Estimated by a model fitted to DFT

| crystal | functional | remark | work of separation [J/m²] |
|---|---|---|---|
| Fm-3m Al(110) on P-3m1 Sm2O2S(0001) | ML-r2SCAN+rVV10 | this method failed a lab check: work of separation | 1.29 |
| P6<sub>3</sub>/mmc ruthenium(10-10)/I4/mmm protactinium(110) | ML-r2SCAN+rVV10 | - | 5.94 |
| Pnnm Zr<sub>2</sub>Se(110)/Im-3m lithium(100) | ML-r2SCAN+rVV10 | - | 1.54 |
| Cmcm BaPd(010)/P4<sub>2</sub>/mnm tantalum dioxide (100) | ML-r2SCAN+rVV10 | - | 1.03 |
| Pm-3m NdCd(100) on Pbam Bi2Al4O9(010) | ML-r2SCAN+rVV10 | this method failed a lab check: work of separation | 2.51 |
| Pnma SrZrO3(001) on Pnma LaRhO3(001) | ML-r2SCAN+rVV10 | - | 3.23 |
| I4/mcm Ta<sub>2</sub>Ni(110)/Pm-3m ThRh<sub>3</sub>(100) | ML-r2SCAN+rVV10 | - | 5.97 |
| C2/c Pd5B2(100) on Pm-3m ZrRh3(111) | ML-r2SCAN+rVV10 | - | 4.27 |
| Pm-3m YPd<sub>3</sub>(110)/Pnma chrome carbide (001) | ML-r2SCAN+rVV10 | - | 3.56 |
| F-43m InP(110) on R-3m Cs2O(0001) | ML-r2SCAN+rVV10 | - | 0.32 |
| I4/mmm diplatinum silicide (100)/Fd-3m germanium(110) | ML-r2SCAN+rVV10 | this method failed a lab check: work of separation | 2.39 |
| P-6m2 niobium nitride (10-10)/P6<sub>3</sub>/mmc tungsten diboride (10-12) | ML-r2SCAN+rVV10 | - | 2.63 |
| R-3m Y2C(0001) on C2/m CoGe(001) | ML-r2SCAN+rVV10 | - | 3.07 |
| P63/mmc V2GaC(0001) on Fm-3m LaSb(100) | ML-r2SCAN+rVV10 | - | 2.51 |
| P6<sub>3</sub>mc zinc oxide (11-20)/Pm-3m thallium bromide (110) | ML-r2SCAN+rVV10 | - | 0.55 |
| I4/mmm NbGa<sub>3</sub>(101)/P-3m1 magnesium bromide (0001) | ML-r2SCAN+rVV10 | this method failed a lab check: work of separation | 0.25 |